Machine-learning estimates, not calculations

{"formula": "wurtzite GaN", "sg": "P63mc", "case": "Be at a site normally held by Ga and the Cu-on-Ga substitution on neighbouring sites", "xc": "estimated HSE06", "remark": "shallow levels aren't counted", "location of ε(0/-1) above the valence band edge [eV]": 0.64}
{"formula": "molybdenite (MoS2)", "sg": "P63/mmc", "case": "In-on-Mo substitution neighboring an interstitial vanadium atom", "xc": "estimated hybrid DFT (HSE06)", "complex binding energy for Fermi energy at the conduction band edge (positive means attraction) [eV]": 1.1}
{"formula": "beta-Si3N4", "case": "interstitial Li next to interstitial Mn", "xc": "ML-predicted HSE06", "binding energy associated with Li_i(+1) + Mn_i(+1) → Li_i–Mn_i(+2) [eV]": -0.3}
{"formula": "corundum (Al2O3)", "case": "interstitial Cl immediately neighbouring the Ba_Al substitutional defect", "xc": "estimated HSE06", "binding energy (positive if they attract) (Ba_Al(0) + Cl_i(+1) → Ba_Al–Cl_i(+1)) [eV]": 1.08}
{"formula": "fluorite CeO2", "case": "substitutional hafnium on the cerium sublattice paired with a nitrogen atom at an interstitial site", "xc": "ML-HSE06", "association energy for Hf_Ce(0) + N_i(+1) → Hf_Ce–N_i(+1) [eV]": 0.64}
{"formula": "LaAlO3", "sg": "R-3c", "case": "N in interstitial configuration carrying total charge -1, rhombohedral", "xc": "ML-estimated r2SCAN", "diffusion barrier [eV]": 1.33}
{"formula": "B4 ZnO", "case": "1NN complex of P on the O sublattice with substitutional P on the O site", "xc": "ML-predicted HSE06", "remark": "shallow levels aren't counted", "-1/-2 ionization level above the VBM [eV]": 2.5}
{"formula": "Si2N2O", "sg": "Cmc21", "case": "Ge substituting for Si in the first coordination shell of one Si atom in an interstitial position", "xc": "ML-estimated HSE06", "complex binding energy for total charge -2 [eV]": 1.39}
{"formula": "alpha-SnO", "case": "substitutional scandium on the tin sublattice paired with silicon at a tin site", "xc": "estimated HSE06", "binding energy with the Fermi level at mid-gap [eV]": 0.13}
{"formula": "InGaZnO4", "sg": "P2/m", "case": "first-neighbour pair formed by a single La atom replacing Ga and a single La atom replacing Ga, an ordered alloy", "xc": "estimated HSE06", "binding energy of the pair in charge state +1 [eV]": 0.24}
{"formula": "4H-SiC", "sg": "P63mc", "case": "nearest-neighbor pair of a Fe_i interstitial and substitutional Ni on the C sublattice", "xc": "ML-HSE06", "remark": "shallow levels aren't counted", "position of the 0/-1 level above the VBM [eV]": 2.44}
{"formula": "rock-salt MgO", "case": "nearest-neighbor pair of zirconium on the magnesium site and a N_O substitution", "xc": "ML-predicted HSE06", "defect-pair binding energy for N_O(-1) + Zr_Mg(+2) → N_O–Zr_Mg(+1) [eV]": 1.9}
{"formula": "zinc-blende GaP", "case": "complex of C substituting for Ga and Sr at a Ga site", "xc": "estimated HSE06", "remark": "shallow levels aren't counted", "thermodynamic -1/-2 level above the valence band [eV]": 2.01}
{"formula": "La2O3", "sg": "P-3m1", "case": "Si on O moving with a neighbouring V_O with charge 0, hexagonal", "xc": "ML-estimated HSE06", "activation energy for migration [eV]": 2.17}
{"formula": "zinc-blende InP", "case": "complex of a vacant In site and the Lu-on-In substitution at nearest-neighbour separation", "xc": "estimated HSE06", "pair binding energy for a Fermi level at the valence band's top [eV]": 0.39}
{"formula": "monoclinic ZrO2", "case": "N substituting for O directly beside one Ba atom in place of a host Zr atom", "xc": "surrogate HSE06", "pair binding energy at total charge -1 [eV]": 1.52}
{"formula": "wurtzite BeO", "case": "extra Fe atom between lattice sites in the first coordination shell of a single O vacancy", "xc": "ML-estimated HSE06", "remark": "shallow levels aren't counted", "+2/+1 ionization level above the VBM [eV]": 3.65}
{"formula": "alpha-quartz SiO2", "sg": "P3221", "case": "Cr at an interstitial site paired with a single N atom replacing O at nearest-neighbour distance", "xc": "ML-estimated HSE06", "binding energy (Fermi level at the conduction band's bottom) [eV]": 0.1}
{"formula": "cubic GaAs", "case": "Al_Ga-Y_Ga complex", "xc": "ML-estimated HSE06", "energy gain upon Al_Ga(0) + Y_Ga(0) → Al_Ga–Y_Ga(0) [eV]": 0.01}
{"formula": "w-AlN", "case": "C_N-Be_i complex", "xc": "surrogate HSE06", "binding energy (positive if they attract) (C_N(-1) + Be_i(+2) → C_N–Be_i(+1)) [eV]": 2.19}
{"formula": "hexagonal BN", "case": "nearest-neighbor pair of Sn substituting for B and C in place of one N atom", "xc": "ML-predicted HSE06", "remark": "shallow levels aren't counted", "transition level above valence band (+1/0) [eV]": 0.88}
{"formula": "Sc2O3", "case": "-2 state of the Fe_Sc–V_Sc complex, bixbyite", "xc": "surrogate HSE06", "kinetic barrier to long-range diffusion [eV]": 2.44}
{"formula": "diamond", "case": "nearest-neighbor pair of a Be atom at an interstitial site and Cl at a C site", "xc": "ML-estimated HSE06", "remark": "shallow levels aren't counted", "transition level above valence band (-1/-2) [eV]": 5.25}
{"formula": "HfZrO4", "sg": "Pc", "case": "P on Zr's site next to Si on Hf's site, an ordered alloy", "xc": "ML-predicted HSE06", "remark": "shallow levels aren't counted", "ε(-1/-3) above the valence band maximum [eV]": 5.03}